Estimated by a model fitted to DFT

the MAX-phase Ti$_{2}$GaN(0001)/hexagonal Ru$_{7}$B$_{3}$(10-10) interface was studied in ML-estimated r2SCAN+rVV10, where its work of interfacial separation equals 5.77 J/m2.

the cubic trivanadium silicide (111)/cubic actinium dihydride (111) interface was studied in ML-estimated r2SCAN+rVV10, where its work of interfacial separation equals 2.04 J/m2.

the orthorhombic zirconium monosilicide (010)/titanium disilicide (111) [Fddd] interface was studied in ML-estimated r2SCAN+rVV10, where its work of interfacial separation equals 2.28 J/m2.

Within ML-estimated r2SCAN+rVV10, aluminum(001) in contact with rutile-type silica(110) (remark: this method failed a lab check: a work of adhesion's change between two substrates) is found to have a work of separation (WoS) of 0.95 J/m2.

Within ML-estimated r2SCAN+rVV10, R-3m CdCN2(11-20) on Fd-3m Ge(110) is found to have a work of interfacial separation of 1.11 J/m2.

the hexagonal SrPd$_{5}$(0001)/Heusler Co$_{2}$MnGe(111) interface was studied in ML-estimated r2SCAN+rVV10, where its work of interfacial separation equals 4.01 J/m2.

Within ML-estimated r2SCAN+rVV10, the trigonal hafnium diselenide (0001)/rhombohedral RbTmO$_{2}$(10-11) interface is found to have a work of interfacial separation of 0.32 J/m2.

Within ML-estimated r2SCAN+rVV10, the β′-NbRu(110)/WC-type molybdenum phosphide (10-11) interface is found to have a work of interfacial separation of 4.65 J/m2.

cerium(111) in contact with magnesium silicon nitride (100) was studied in ML-estimated r2SCAN+rVV10 (remark: this method failed its lab check), where its work of separation (WoS) equals 2.26 J/m2.

Within ML-estimated r2SCAN+rVV10, the orthorhombic Ba$_{3}$P$_{4}$(100)/cubic germanium telluride (100) interface is found to have a work of interfacial separation of 0.96 J/m2.

Within ML-estimated r2SCAN+rVV10, the tetragonal copper indium diselenide (110)/rhombohedral NaInSe$_{2}$(11-20) interface is found to have a work of interfacial separation of 0.82 J/m2.

Within ML-estimated r2SCAN+rVV10, the orthorhombic AuSn$_{4}$(110)/cubic cadmium telluride (100) interface (remark: this method failed a lab check: work of separation) is found to have a work of interfacial separation of 0.69 J/m2.

the C15 PrMg$_{2}$(111)/cubic MgAg(100) interface was studied in ML-estimated r2SCAN+rVV10, where its work of interfacial separation equals 1.99 J/m2.

the tetragonal Nb$_{5}$Te$_{4}$(100)/β-PbF$_{2}$(110) interface was studied in ML-estimated r2SCAN+rVV10 (remark: this method failed a lab check: work of separation), where its work of interfacial separation equals 0.2 J/m2.

the hexagonal LaGa$_{2}$(10-11)/tetragonal TiAlN$_{2}$(001) [rock salt (100)] interface was studied in ML-estimated r2SCAN+rVV10, where its work of interfacial separation equals 1.74 J/m2.

the B20 PdGa(110)/cubic ruthenium monosilicide (110) interface was studied in ML-estimated r2SCAN+rVV10 (remark: this method failed a lab check: work of separation), where its work of interfacial separation equals 3.66 J/m2.

the monoclinic Ta$_{6}$S(001)/cubic LaNi$_{2}$(110) interface was studied in ML-estimated r2SCAN+rVV10, where its work of interfacial separation equals 3.85 J/m2.

Pbcn Rh2O3(001) on Fm-3m Na2Te(110) was studied in ML-estimated r2SCAN+rVV10, where its work of interfacial separation equals 1.67 J/m2.

Within ML-estimated r2SCAN+rVV10, the β′-NbRu(101)/cubic YZn(111) interface is found to have a work of interfacial separation of 3.29 J/m2.

the trigonal lanthanum oxide (0001)/4H silicon carbide (0001)B interface was studied in ML-estimated r2SCAN+rVV10, where its work of interfacial separation equals 1.97 J/m2.

Within ML-estimated r2SCAN+rVV10, Fd-3m ScNi2(110) on P63/m Ti3Se4(10-10) is found to have a work of interfacial separation of 2.15 J/m2.

Within ML-estimated r2SCAN+rVV10, the hexagonal YGa$_{2}$(10-11)/tetragonal Zr$_{3}$Te(110) interface is found to have a work of interfacial separation of 3.04 J/m2.

Within ML-estimated r2SCAN+rVV10, the cubic hafnium nitride (100)/bcc tungsten(111) interface is found to have a work of interfacial separation of 3.28 J/m2.

lithium(110) in contact with Sr-terminated strontium zirconate (101) was studied in ML-estimated r2SCAN+rVV10 (remark: this method failed a lab check: a work of adhesion's change between two substrates), where its work of separation (WoS) equals 0.9 J/m2.

Al3Sc(111) on ZnF2(110) (rutile structure) was studied in ML-estimated r2SCAN+rVV10 (remark: this method failed a lab check: a work of adhesion's change between two substrates), where its work of separation (WoS) equals 0.97 J/m2.

Within ML-estimated r2SCAN+rVV10, I4/mmm WSi2(001) on P3121 IrGe4(10-11) is found to have a work of interfacial separation of 2.79 J/m2.

the tetragonal ditungsten boride (101)/tetragonal nickel fluoride (110) interface was studied in ML-estimated r2SCAN+rVV10 (remark: this method failed a lab check: work of separation), where its work of interfacial separation equals 1.4 J/m2.

Within ML-estimated r2SCAN+rVV10, the orthorhombic calcium manganite (010)/orthorhombic GeAsSe(001) interface is found to have a work of interfacial separation of 0.68 J/m2.

the orthorhombic CsS(011)/orthorhombic calcium sulfate (100) interface was studied in ML-estimated r2SCAN+rVV10, where its work of interfacial separation equals 0.31 J/m2.

Within ML-estimated r2SCAN+rVV10, the C15 YNi$_{2}$(110)/half-Heusler niobium iron antimonide (110) interface (remark: this method failed a lab check: work of separation) is found to have a work of interfacial separation of 3.23 J/m2.

the hexagonal hafnium(10-11)/L12 ThRh$_{3}$(110) interface was studied in ML-estimated r2SCAN+rVV10, where its work of interfacial separation equals 5.65 J/m2.

the cubic iridium(110)/tetragonal tin(100) interface was studied in ML-estimated r2SCAN+rVV10, where its work of interfacial separation equals 3.71 J/m2.